According to ML-r²SCAN+rVV10 with HSE06 band edges, the hexagonal PbI2 (0001)/monoclinic Y2SiO5 (11-1) interface has a valence offset (film less substrate) of 0.6 eV.